Machine-learning estimates, not calculations

Task: estimate the estimated HSE06 result for a selenium-on-oxygen substitution paired with a copper interstitial defect (Se_O–Cu_i) in theta-alumina (remark: shallow levels aren't counted).
Answer: transition level above valence band (+2/+1) 2.21 eV

Q: What does ML-estimated HSE06 give for a barium-on-hafnium substitution paired with a lithium-on-hafnium substitution (Ba_Hf–Li_Hf) in monoclinic hafnium oxide (remark: shallow levels aren't counted)?
A: The transition level above valence band (-3/-5) is 2.83 eV.

Task: estimate the ML-estimated HSE06 result for a B-on-N antisite defect neighboring B-site Zn in h-boron nitride (remark: shallow levels aren't counted).
Answer: transition level above valence band (-2/-3) 5.2 eV

Q: What does ML-predicted HSE06 give for a gallium-on-indium substitution paired with a nitrogen interstitial defect (Ga_In–N_i) in bixbyite indium oxide (No. 206) (remark: shallow levels aren't counted)?
A: The transition level above valence band (+1/0) is 2.12 eV.

Q: What does ML-predicted HSE06 give for a cadmium-on-gallium substitution paired with a zirconium-on-gallium substitution (Cd_Ga–Zr_Ga) in gallium phosphide (GaP) (remark: shallow levels aren't counted)?
A: The transition level above valence band (0/-1) is 2.14 eV.

Task: estimate the ML-HSE06 result for a beryllium-on-carbon substitution paired with a germanium-on-carbon substitution (Be_C–Ge_C) in 4H-silicon carbide (remark: shallow levels aren't counted).
Answer: transition level above valence band (0/-1) 1.41 eV

Task: estimate the estimated HSE06 result for Lu on Si's site next to a vacancy of O in α-quartz SiO2 (P3221) (remark: shallow levels aren't counted).
Answer: transition level above valence band (+1/-1) 4.44 eV

Task: estimate the surrogate HSE06 result for As on C's site next to interstitial N in C (Fd-3m) (remark: shallow levels aren't counted).
Answer: transition level above valence band (+1/0) 1.79 eV

Task: estimate the ML-estimated HSE06 result for a germanium-on-silicon substitution paired with a hydrogen interstitial defect (Ge_Si–H_i) in orthorhombic disilicon dinitride oxide (Si2N2O) (No. 36) (remark: shallow levels aren't counted).
Answer: transition level above valence band (+1/-1) 3.46 eV

Q: What does ML-estimated HSE06 give for a carbon-on-aluminum substitution paired with a cobalt interstitial defect (C_Al–Co_i) in aluminum nitride (AlN) (remark: shallow levels aren't counted)?
A: The transition level above valence band (-1/-2) is 4.43 eV.

Q: What does ML-predicted HSE06 give for Mo on Ga's site next to N on O's site in β-Ga2O3 (C2/m) (remark: shallow levels aren't counted)?
A: The transition level above valence band (+1/0) is 2.61 eV.

Q: What does estimated HSE06 give for Si on Ca's site next to Te on F's site in CaF2 (Fm-3m) (remark: shallow levels aren't counted)?
A: The transition level above valence band (+7/+5) is 0.62 eV.

Task: estimate the estimated HSE06 result for a copper-on-zirconium substitution paired with a tungsten-on-hafnium substitution (Cu_Zr–W_Hf) in monoclinic ordered Hf0.5Zr0.5O2 (No. 7) (an ordered alloy) (remark: shallow levels aren't counted).
Answer: transition level above valence band (-2/-3) 4.05 eV

Q: What does ML-predicted HSE06 give for a beryllium-on-gallium substitution paired with a chlorine interstitial defect (Be_Ga–Cl_i) in gallium nitride (GaN) (remark: shallow levels aren't counted)?
A: The transition level above valence band (0/-1) is 3.03 eV.

Task: estimate the estimated HSE06 result for Hf on Zn's site next to a vacancy of Zn in zinc-blende ZnS (F-43m) (remark: shallow levels aren't counted).
Answer: transition level above valence band (0/-1) 3.26 eV

Q: What does estimated HSE06 give for a fluorine-on-arsenic substitution paired with a hydrogen interstitial defect (F_As–H_i) in gallium arsenide (GaAs) (remark: shallow levels aren't counted)?
A: The transition level above valence band (+1/-1) is 1.13 eV.